Estimated by a model fitted to DFT

Compound  Functional  Remark  Result
HfW2(111)/NbB2(0001) interface  ML-estimated r²SCAN+rVV10  -  separation work 7.44 J/m²
Al(111)/CaO(001) (rock salt structure) stack  ML-estimated r²SCAN+rVV10  this method failed a lab check: a work of adhesion's change between two substrates  ideal work of separation (W_sep) 0.94 J/m²
TiC(100)/6H SiC(10-10) interface  ML-estimated r²SCAN+rVV10  this method failed a lab check: work of separation  separation work 3.64 J/m²
Fm-3m InTe(100) on I-4 ZnGa2Te4(001)  ML-estimated r²SCAN+rVV10  this method failed a lab check: work of separation  separation work 0.68 J/m²